{"formula": "IrSi (010)/MgGeO3 (110) interface", "xc": "ML-r2SCAN+rVV10", "remark": "this method failed a lab check", "W_sep [J/m²]": 1.14}
{"formula": "triclinic SrBiO(BO3)", "sg": "P-1", "xc": "ML-r²SCAN", "remark": "without LO-TO splitting", "highest Γ-point phonon frequency [cm-1]": 1312}
{"formula": "amorphous Nb54Si29Ta10Al7 oxide", "xc": "ML-r2SCAN+rVV10", "remark": "a learned potential made the glass", "tensile modulus [GPa]": 65}
{"formula": "tetragonal intermetallic Ga2FePt9", "sg": "P4/mmm", "xc": "ML-r²SCAN", "ωp [eV]": 3.74}
{"formula": "amorphous cobalt-iron-silicon-phosphorus alloy (36 at.% Co, 25 at.% Fe, 16 at.% Si and 23 at.% P)", "xc": "ML-r²SCAN", "remark": "a learned potential made the glass; the modulus is about 15% above a fully relaxed glass's", "tensile modulus [GPa]": 177}
{"formula": "orthorhombic intermetallic Ta16Mo15Ni", "sg": "Immm", "xc": "ML-LDA", "elastic shear modulus [GPa]": 100}
{"formula": "Zn₀.₇₇Al₀.₂₃OxNy glass (N/(N+O) = 0.2)", "xc": "ML-r2SCAN+rVV10", "remark": "a learned potential made the glass", "gravimetric density [g/cm3]": 4.82}
{"formula": "tetragonal intermetallic HfMoTa", "sg": "P4/nmm", "xc": "ML-r²SCAN", "elastic shear modulus [GPa]": 56}
{"formula": "NbN in contact with 3C-SiC (110)", "xc": "ML-r²SCAN", "areal energy density of the interface [J/m²]": 0.75}
{"formula": "BP (110) on a Bi2O2Se (103) substrate", "xc": "ML-r2SCAN+rVV10 with HSE06 band edges", "band offset VBM(BP) − VBM(Bi2O2Se) [eV]": 0.55}
{"formula": "tetragonal strontium titanium oxide (Sr3TiO5)", "sg": "P4/mbm", "xc": "ML-r2SCAN+rVV10", "elastic shear modulus [GPa]": 57}
{"formula": "tetragonal titanium platinum aluminum phosphide (Ti2Pt2AlP)", "sg": "I-42d", "xc": "ML-r²SCAN", "remark": "without LO-TO splitting", "highest Γ-point phonon frequency [cm-1]": 391}
{"formula": "orthorhombic barium niobium fluoride (BaNb2F11)", "sg": "Ibam", "xc": "ML-r²SCAN", "elastic shear modulus [GPa]": 18.7}
{"formula": "cubic rubidium silver gallium fluoride (Rb2AgGaF6)", "sg": "Fm-3m", "xc": "ML-HSE06", "estimated VBM–CBM gap [eV]": 4.54}
{"formula": "orthorhombic In3Ag3TeSe3S2", "sg": "P2221", "xc": "ML-r2SCAN+rVV10, quasi-harmonic to first order", "r2SCAN-calculated average linear thermal expansivity at room temperature [×10⁻⁶ K⁻¹]": 4.4}
{"formula": "orthorhombic Sr2SeSO8", "sg": "Pbcn", "xc": "ML-r2SCANh", "static εr": 7.8}